Estimated by a model fitted to DFT

When the Cr_i defect paired with Si on the Ge sublattice at nearest-neighbour distance in germanium is calculated with surrogate HSE06, the fixed-charge binding energy (q = +1) is 0.09 eV. When a complex of Te on the N site and interstitial Li in wurtzite GaN (P63mc) is calculated with estimated HSE06, the neutral-state association energy is -0.18 eV. When S replacing a C atom beside O on the Si site in 3C-SiC is calculated with ML-HSE06, the binding energy, neutral complex from neutral partners is 2.47 eV. We ran ML-HSE06 on Al in place of one In atom paired with Li substituting for In in bixbyite In2O3 and found that its binding energy with the Fermi level at the conduction band's bottom is 0.03 eV. We ran ML-predicted HSE06 on Re on Zr's site next to interstitial Cr in HfZrO4 (Pc) (an ordered alloy) and found that its binding energy for all-neutral constituents is 0.83 eV. When the La_Ga substitutional defect as a nearest neighbour of substitutional Si on the As site in zinc-blende GaAs is calculated with ML-estimated HSE06, the binding energy of the complex formed via La_Ga(0) + Si_As(-1) → La_Ga–Si_As(-1) is -0.08 eV. We ran surrogate HSE06 on interstitial N paired with a single C atom replacing O at nearest-neighbour distance in alpha-quartz GeO2 and found that its binding energy of the -1 complex is 2.45 eV. When C at an interstitial site and the Fe_Zr substitutional defect on neighbouring sites in monoclinic ZrO2 (P21/c) is calculated with estimated HSE06, the energy lowering upon pairing, Fe_Zr(0) + C_i(+4) → Fe_Zr–C_i(+4) is 0.82 eV.